Values estimated by a neural network for possibly hypothetical materials (not first-principles results)

amorphous W60Fe40 oxide | ML-r²SCAN (remark: a learned potential made the glass) | static dielectric constant: 11.3
tetragonal trinickel phosphide (110) covered by orthorhombic calcium zirconate (010) | ML-r²SCAN+rVV10 (remark: this method failed a lab check) | work of separation: 1.59 J/m²
N-terminated diamond(100) with an AuGa overlayer | ML-r²SCAN with HSE06 band edges (remark: this method failed a lab check) | electron barrier: 3.33 eV
Mg4Al6Ga6Si5Pt6 (space group Pc) | ML-r²SCAN | shear modulus: 53 GPa
amorphous 60.3MgO–11.7La2O3–14.5SiO2–13.4BaO (mol%) | ML-r²SCAN+rVV10 (remark: a learned potential made the glass) | density: 4.30 g/cm³
CdHfO3 (cadmium hafnate) (space group Pnma), (001) surface, from the bulk band edges | ML-r²SCAN | ionization potential: 6.38 eV
PtAu3H (space group P3m1) | ML-LDA | predicted band gap: 0.00 eV
Ge3Co2Se3 (space group R-3) | ML-r²SCAN+rVV10 | static dielectric constant: 24.9
TmAuU2O8 (space group P-1) | ML-r²SCAN (remark: without LO-TO splitting) | highest zone-center phonon: 780 cm-1
Ba4Dy4Si9Au4Se3 (space group Cmcm) | ML-HSE06 | formation energy: -1.05 eV/atom
NaSrRhF6 (space group P6_3mc) | ML-r²SCAN+U and HSE06 | static dielectric constant: 6.28
crystalline V3WN4 on zirconia | ML-r²SCAN (remark: a learned potential made the glass) | unrelaxed work of separation: 2.13 J/m²
Im-3m Cs(111) on Fd-3m Y2Ti2O7(100) | ML-r²SCAN+rVV10 with HSE06 band edges (remark: this method failed a lab check) | electron barrier: 0.44 eV
Ni2V4O9 (space group P-3c1) | ML-r²SCAN+rVV10 | shear modulus: 87 GPa
NiSb3As6Rh17 (space group P-6m2) | ML-r²SCAN+rVV10 | plasma frequency: 2.67 eV
Ag2CdSiTe2Se2 (space group C2), Se on Si's site, in the growth that favours it most | ML-r²SCAN with HSE06 band edges (remark: further charges may be stable) | formation energy with Fermi level in mid gap: 1.90 eV